Surrogate-model predictions

## monoclinic HfO2, W_Hf-Mn_i pair
ML-estimated HSE06 results
energy gain upon W_Hf(-1) + Mn_i(-2) → W_Hf–Mn_i(-3): 0.9 eV